Estimates for ideal, clean interfaces

Calculations on a Ta₃AlC₂(0001) [P6₃/mmc]/CdTe(100) [F4̄3m] stack with ML-predicted r2SCAN+rVV10 (remark: this method failed a lab check: work of separation) yield a work of separation of 2.1 J/m².

With ML-predicted r2SCAN+rVV10, we obtain for a Ti₈Se₃(001) [C2/m]/Ca(111) [Fm3̄m] stack a work of separation of 1.7 J/m².

With ML-predicted r2SCAN+rVV10, we obtain for an Er(101̄1) [P6₃/mmc]/MgAu(110) [Pm3̄m] stack a work of separation of 2.3 J/m².

With ML-predicted r2SCAN+rVV10, we obtain for a NbP(001) [I4₁md]/CuAu(110) [P4/mmm] stack a work of separation of 3.7 J/m².

With ML-predicted r2SCAN+rVV10, we obtain for a Pd₃Sn(100) [Pm3̄m]/Ba₃As₂O₈(011̄5) [R3̄m] stack (remark: this method failed a lab check: work of separation) a work of separation of 1 J/m².

Calculations on a NbIr(101) [P4/mmm]/GeO₂(011̄1) [P3₁21] stack with ML-predicted r2SCAN+rVV10 (remark: this method failed a lab check: work of separation) yield a work of separation of 2.9 J/m².

Calculations on the Sn-terminated CaSnO₃(010) (orthorhombic perovskite type)/RuAl(110) interface with ML-predicted r2SCAN+rVV10 (remark: this method failed a lab check: a work of adhesion's change between two substrates) yield a work of separation of 2.4 J/m².

Calculations on Pmmn Cu3Al(100) on Fd-3m LiZn(111) with ML-predicted r2SCAN+rVV10 yield a work of separation of 1.8 J/m².

Calculations on an YSi₂(001) [I4₁/amd]/Co(101̄0) [P6₃/mmc] stack with ML-predicted r2SCAN+rVV10 yield a work of separation of 3.7 J/m².

Calculations on a Hf₂Si(211) [I4/mcm]/PbTiO₃(100) [P4mm] stack with ML-predicted r2SCAN+rVV10 (remark: this method failed a lab check: work of separation) yield a work of separation of 2.2 J/m².

Calculations on a HfN(100) [Fm3̄m]/HgIn(011̄2) [R3̄m] stack with ML-predicted r2SCAN+rVV10 yield a work of separation of 1.5 J/m².

With ML-predicted r2SCAN+rVV10, we obtain for a WP₂(010) [Cmc2₁]/PbS(100) [Fm3̄m] stack (remark: this method failed a lab check: work of separation) a work of separation of 0.5 J/m².

Calculations on an AgGaS₂(110) [I4̄2d]/Tm₂O₂S(0001) [P3̄m1] stack with ML-predicted r2SCAN+rVV10 yield a work of separation of 0.7 J/m².

Calculations on a Ni₃Sn₄(001) [C2/m]/KAs(001) [P2₁2₁2₁] stack with ML-predicted r2SCAN+rVV10 (remark: this method failed a lab check: work of separation) yield a work of separation of 0.6 J/m².

With ML-predicted r2SCAN+rVV10, we obtain for a ThSiO₄(100) [I4₁/amd]/CaSO₄(100) [Cmcm] stack a work of separation of 1.3 J/m².

Calculations on a ScB₂(101̄1) [P6/mmm]/BaSiO₃(001) [P2₁2₁2₁] stack with ML-predicted r2SCAN+rVV10 (remark: this method failed a lab check: work of separation) yield a work of separation of 1.4 J/m².

With ML-predicted r2SCAN+rVV10, we obtain for a CaCd₂Sb₂(0001) [P3̄m1]/RbHoS₂(101̄4) [R3̄m] stack a work of separation of 0.7 J/m².

Calculations on P63/mmc Ti3AlC2(0001) on Im-3m Ra(110) with ML-predicted r2SCAN+rVV10 yield a work of separation of 1.4 J/m².

Calculations on a Pt₂Si(100) [I4/mmm]/TiAl(110) [P4/mmm] stack with ML-predicted r2SCAN+rVV10 yield a work of separation of 3.7 J/m².

With ML-predicted r2SCAN+rVV10, we obtain for Pmc21 AlInN2(100) [wurtzite (11-20)] on F-43m HfPdSn(100) a work of separation of 2.1 J/m².

With ML-predicted r2SCAN+rVV10, we obtain for a Pt₃Si(111̄) [C2/m]/ScPt₃(100) [Pm3̄m] stack a work of separation of 3.9 J/m².

With ML-predicted r2SCAN+rVV10, we obtain for an Ac(111) [Fm3̄m]/InP(110) [F4̄3m] stack (remark: this method failed a lab check: work of separation) a work of separation of 1.7 J/m².

Calculations on a Nb₅B₆(010) [Cmmm]/MgO(100) [Fm3̄m] stack with ML-predicted r2SCAN+rVV10 (remark: this method failed a lab check: work of separation) yield a work of separation of 1 J/m².

With ML-predicted r2SCAN+rVV10, we obtain for P3121 IrGe4(10-11) on P6/mmm LaGa2(10-12) a work of separation of 2.1 J/m².

Calculations on a TaO₂(100) [P4₂/mnm]/Er(101̄0) [P6₃/mmc] stack with ML-predicted r2SCAN+rVV10 yield a work of separation of 3.1 J/m².

Calculations on a ZrSi₂(021) [Cmcm]/TiSi(110) [Pnma] stack with ML-predicted r2SCAN+rVV10 yield a work of separation of 2.3 J/m².

With ML-predicted r2SCAN+rVV10, we obtain for R-3m Sr3P2O8(01-12) on F-43m BN(110) a work of separation of 1.1 J/m².

Calculations on an In(001) [I4/mmm]/MoB(001) [I4₁/amd] stack with ML-predicted r2SCAN+rVV10 yield a work of separation of 1.9 J/m².

With ML-predicted r2SCAN+rVV10, we obtain for P63/mmc Cd(10-10) on Immm V3B4(001) a work of separation of 2.7 J/m².

Calculations on a MoO₂(100) [P4₂/mnm]/MoB₂(101̄4) [R3̄m] stack with ML-predicted r2SCAN+rVV10 yield a work of separation of 2.1 J/m².

With ML-predicted r2SCAN+rVV10, we obtain for a NbP(001) [I4₁md]/CoF₂(110) [P4₂/mnm] stack (remark: this method failed a lab check: work of separation) a work of separation of 2.1 J/m².

With ML-predicted r2SCAN+rVV10, we obtain for a Zr₂Ni(110) [I4/mcm]/Ru₂B₃(101̄1) [P6₃/mmc] stack a work of separation of 4.7 J/m².